Surrogate-model predictions

Compound; Method; Ideal work of separation (W_sep) [J/m^2]
OsP₂(010) [Pnnm] on top of MgAl₂O₄(100) [Fd3̄m]; surrogate r2SCAN+rVV10; 1.24
Ca₃WO₆(001) [P2₁/c] on top of CuI(110) [F4̄3m]; surrogate r2SCAN+rVV10; 0.44